Zr₂Rh₂GaAl in Ibam; ML-r²SCAN+rVV10; imaginary dielectric function ε_2 (interband only) at 0.5 eV 71
BaCaTi4Pt2 in Pmm2; ML-r²SCAN; imaginary dielectric function ε_2 (interband only) at 0.5 eV 48
V₂PtRu in Pmma; ML-r²SCAN; imaginary dielectric function ε_2 (interband only) at 0.5 eV 78
V₂₄SiAsPt₆ in R3̄m; ML-r²SCAN; imaginary dielectric function ε_2 (interband only) at 0.5 eV 106
Cu₂Au₂Si in P4/mbm; ML-r²SCAN; imaginary dielectric function ε_2 (interband only) at 0.5 eV 53
SrPdAl₃ in Cmcm; ML-r²SCAN; imaginary dielectric function ε_2 (interband only) at 0.5 eV 60
Y8Fe3AgAu8 in Immm; ML-r²SCAN; imaginary dielectric function ε_2 (interband only) at 0.5 eV 80
TiCu₂Mg₃ in Cmmm; ML-r²SCAN; imaginary dielectric function ε_2 (interband only) at 0.5 eV 61
Ca₄Al₃Zn₉Cu₅Ni₆ in P3̄m1; ML-r²SCAN; imaginary dielectric function ε_2 (interband only) at 0.5 eV 105
Sr2PtIn7 in P-4m2; ML-r²SCAN; imaginary dielectric function ε_2 (interband only) at 0.5 eV 57
LuNiSn₄ in Cmmm; ML-r²SCAN; imaginary dielectric function ε_2 (interband only) at 0.5 eV 71
Ca₅YZn₆ in P3̄; ML-r²SCAN; imaginary dielectric function ε_2 (interband only) at 0.5 eV 101
AgGaTi₄ in P2₁/m; ML-r²SCAN; imaginary dielectric function ε_2 (interband only) at 0.5 eV 60
BiCuGe2 in Cmcm; ML-r²SCAN; imaginary dielectric function ε_2 (interband only) at 0.5 eV 77
Pt2InO in R-3m; ML-r²SCAN; imaginary dielectric function ε_2 (interband only) at 0.5 eV 33.8
K₂ScPt₃Ga₄ in Cmmm; ML-r²SCAN; imaginary dielectric function ε_2 (interband only) at 0.5 eV 49